Within an ML model of a dielectric-dependent hybrid + spin-orbit coupling, SrSnO3/La0.5Y0.5InO3 on BaTiO3(001) (remark: this method failed a lab check) is found to have a conduction-band offset (La₀.₅Y₀.₅InO₃ minus SrSnO₃) of 1.23 eV.
SrSn0.75Ge0.25O3/K0.5Ag0.5SbO3 on K0.5Ag0.5Ta0.75Sb0.25O3(001) was studied in an ML model of a dielectric-dependent hybrid + spin-orbit coupling (remark: this method failed a lab check), where its conduction-band offset (K₀.₅Ag₀.₅SbO₃ minus SrSn₀.₇₅Ge₀.₂₅O₃) equals -2.07 eV.
a β-Al₁.₂₅In₀.₅Ga₀.₂₅O₃/β-In₀.₂₅Ga₁.₇₅O₃ heterostructure, strained to β-Ga₂O₃ (010) was studied in an ML model of a dielectric-dependent hybrid + spin-orbit coupling (remark: this method failed a lab check), where its conduction-band offset (β-In₀.₂₅Ga₁.₇₅O₃ minus β-Al₁.₂₅In₀.₅Ga₀.₂₅O₃) equals -0.63 eV.
Within an ML model of a dielectric-dependent hybrid + spin-orbit coupling, Sr0.5Pb0.5TiO3/AgTaO3 on PrScO3(001) (remark: this method failed a lab check) is found to have a conduction-band offset (AgTaO₃ minus Sr₀.₅Pb₀.₅TiO₃) of 0.22 eV.
a β-In₀.₂₅Ga₁.₇₅O₃/β-Al₀.₅In₀.₅GaO₃ heterostructure, strained to β-Al₀.₅In₀.₂₅Ga₁.₂₅O₃ (001) was studied in an ML model of a dielectric-dependent hybrid + spin-orbit coupling (remark: this method failed a lab check), where its conduction-band offset (β-Al₀.₅In₀.₅GaO₃ minus β-In₀.₂₅Ga₁.₇₅O₃) equals 0.14 eV.
Within an ML model of a dielectric-dependent hybrid + spin-orbit coupling, a Ba₀.₅Sr₀.₅TiO₃/NaTa₀.₅Nb₀.₅O₃ heterostructure, strained to Sr₀.₅Pb₀.₅Hf₀.₅Ti₀.₅O₃ (001) (remark: this method failed a lab check) is found to have a conduction-band offset (NaTa₀.₅Nb₀.₅O₃ minus Ba₀.₅Sr₀.₅TiO₃) of 0.01 eV.
Within an ML model of a dielectric-dependent hybrid + spin-orbit coupling, a β-AlIn₀.₅Ga₀.₅O₃/β-Al₀.₇₅Ga₁.₂₅O₃ heterostructure, strained to β-Al₀.₂₅Ga₁.₇₅O₃ (010) (remark: this method failed a lab check) is found to have a conduction-band offset (β-Al₀.₇₅Ga₁.₂₅O₃ minus β-AlIn₀.₅Ga₀.₅O₃) of 0.79 eV.
Within an ML model of a dielectric-dependent hybrid + spin-orbit coupling, β-In0.5Ga1.5O3/β-Al0.5In0.5GaO3 on β-In0.5Ga1.5O3(001) (remark: this method failed a lab check) is found to have a conduction-band offset (β-Al₀.₅In₀.₅GaO₃ minus β-In₀.₅Ga₁.₅O₃) of 0.27 eV.
Within an ML model of a dielectric-dependent hybrid + spin-orbit coupling, a CaSnO₃/BaSn₀.₂₅Ti₀.₇₅O₃ heterostructure, strained to BaTiO₃ (001) (remark: this method failed a lab check) is found to have a conduction-band offset (BaSn₀.₂₅Ti₀.₇₅O₃ minus CaSnO₃) of -0.55 eV.
a β-Al₁.₅Ga₀.₅O₃/β-Al₁.₂₅Ga₀.₇₅O₃ heterostructure, strained to β-Al₀.₅Ga₁.₅O₃ (001) was studied in an ML model of a dielectric-dependent hybrid + spin-orbit coupling (remark: this method failed a lab check), where its conduction-band offset (β-Al₁.₂₅Ga₀.₇₅O₃ minus β-Al₁.₅Ga₀.₅O₃) equals -0.18 eV.
a La₀.₅Bi₀.₅ScO₃/PrGaO₃ heterostructure, strained to Sr₀.₅Ca₀.₅Zr₀.₇₅Ti₀.₂₅O₃ (001) was studied in an ML model of a dielectric-dependent hybrid + spin-orbit coupling (remark: this method failed a lab check), where its conduction-band offset (PrGaO₃ minus La₀.₅Bi₀.₅ScO₃) equals 0.91 eV.
Within an ML model of a dielectric-dependent hybrid + spin-orbit coupling, BiScO3/K0.5Na0.5NbO3 on KNbO3(001) (remark: this method failed a lab check) is found to have a conduction-band offset (K₀.₅Na₀.₅NbO₃ minus BiScO₃) of -1.20 eV.
a LaAl₀.₇₅Lu₀.₂₅O₃/Y₀.₅Bi₀.₅AlO₃ heterostructure, strained to AgTaO₃ (001) was studied in an ML model of a dielectric-dependent hybrid + spin-orbit coupling (remark: this method failed a lab check), where its conduction-band offset (Y₀.₅Bi₀.₅AlO₃ minus LaAl₀.₇₅Lu₀.₂₅O₃) equals -1.33 eV.
Within an ML model of a dielectric-dependent hybrid + spin-orbit coupling, an AgSbO₃/La₀.₅Y₀.₅Al₀.₅Lu₀.₅O₃ heterostructure, strained to Ca₀.₅Pb₀.₅Zr₀.₅Ge₀.₅O₃ (001) (remark: this method failed a lab check) is found to have a conduction-band offset (La₀.₅Y₀.₅Al₀.₅Lu₀.₅O₃ minus AgSbO₃) of 3.95 eV.
a PbHf₀.₂₅Ti₀.₇₅O₃/AgNbO₃ heterostructure, strained to CaZr₀.₇₅Ti₀.₂₅O₃ (001) was studied in an ML model of a dielectric-dependent hybrid + spin-orbit coupling (remark: this method failed a lab check), where its conduction-band offset (AgNbO₃ minus PbHf₀.₂₅Ti₀.₇₅O₃) equals -0.40 eV.
a β-Al₀.₇₅In₀.₂₅GaO₃/β-Al₁.₂₅Ga₀.₇₅O₃ heterostructure, strained to β-Al₀.₅Ga₁.₅O₃ (001) was studied in an ML model of a dielectric-dependent hybrid + spin-orbit coupling (remark: this method failed a lab check), where its conduction-band offset (β-Al₁.₂₅Ga₀.₇₅O₃ minus β-Al₀.₇₅In₀.₂₅GaO₃) equals 0.71 eV.